Neural-network predictions for materials that may not exist (not first-principles results)

With ML-r²SCAN+U, we obtain for CrSrF5 in C2/c a first-moment Debye temperature of 525 K.

With ML-r²SCAN+rVV10, we obtain for TeAc2O6 in C2/c a first-moment Debye temperature of 628 K.